Surrogate-model predictions

{"compound": "P63/mmc Ti2AlN(0001) on Pca21 ZrO2(100)", "method": "surrogate r²SCAN+rVV10", "remark": "this method failed a lab check: work of separation", "work of separation [J/m²]": 3.2}
{"compound": "monoclinic CuAl(112̄)/tetragonal Nb₅Se₄(100) interface", "method": "surrogate r²SCAN+rVV10", "work of separation [J/m²]": 1}